These calculated values have been blurred a little, so none is exact.

According to approximate r²SCAN, the dopant energy at the interface relative to that in bulk In₀.₅Ga₀.₅P for As- or P-site Sb at the In₀.₅Ga₀.₅P-on-GaAs(001) interface (impurity sheet density 1.56×10¹⁴ cm⁻²) equals -0.13 eV.
This section concerns Fm-3m MgS(100) on Pbam Bi2Al4O9(001), whose VBO (MgS − Bi₂Al₄O₉) in approximate r2SCAN+rVV10 with HSE06 band edges is 1.32 eV.
We report the approximate HSE metastable E_CBM - E(2−/3−) for a pair made of a substitutional Ta impurity at the Hf site and a substitutional C impurity at the O site in orthorhombic HfO₂ (Pca2₁) as about 1.09 eV.
[approximate HSE] The metastable E_CBM - E(1+/0) for Li on Zn's site next to S on O's site in wurtzite ZnO (P63mc) is about 1.00 eV.
The approximate HSE functional places the E(impurity at interface) − E(impurity in bulk Si) for an interstitial sodium impurity at the film-substrate interface of Si₀.₅Ge₀.₅ on Si(111) (impurity sheet density 1.95×10¹⁴ cm⁻²) (remark: the alloy is an ordered stand-in) at -0.27 eV.
Using approximate r²SCAN, we find that the migration barrier in all three dimensions for Te-vacancy-assisted migration of Te-site Cl in zinc-blende CdTe (F4̄3m, +1 charge state) (remark: The lowest form's or the saddle's largest moves, in the smaller cell and then in HSE06, add up to over 0.8 Å, so HSE06's value is less sure) is about 1.93 eV.
System: ErSi/Si(111), with B segregated at the interface (remark: this method failed its lab check; 4f levels left out); functional: approximate r2SCAN with HSE06 band edges; hole barrier height: about 0.68 eV.
For the Wad (unrelaxed) for ML GaS contacted by Cr(110), the approximate r2SCAN+rVV10 value is about 1.39 J/m².
The approximate PBE0 value of the E_bind for (Sr_{Hf}–W_{Hf})¹⁻ from Sr_{Hf}²⁻ + W_{Hf}¹⁺ (positive if bound) for a pair made of a substitutional W impurity at the Hf site and a substitutional Sr impurity at the Hf site in monoclinic ordered Hf₀.₅Zr₀.₅O₂ (Pc, chemically ordered alloy) is about 0.58 eV.
Approximate r²SCAN | a pair made of a substitutional Mg impurity at the Al site and a substitutional Ga impurity at the Al site in wurtzite AlN | E_bind for (Ga_{Al}–Mg_{Al})¹⁻ from Ga_{Al}⁰ + Mg_{Al}¹⁻ (positive if bound) | about 0.68 eV
When Mg on Cu's site next to a vacancy of O in Cu2O (Pn-3m) (remark: Mg_Cu–v_O(0) has rearranged away from the named sites) is treated with approximate r²SCAN, the E_bind for (Mg_{Cu}–V_{O})⁰ from Mg_{Cu}⁰ + V_{O}⁰ (positive if bound) is about 0.5 eV.
The approximate r2SCAN+rVV10 with HSE06 band edges result for the CBO (MgS − Ca₃GeO) of Imma Ca₃GeO(121) covered by Fm3̄m MgS(100) is 0.13 eV.
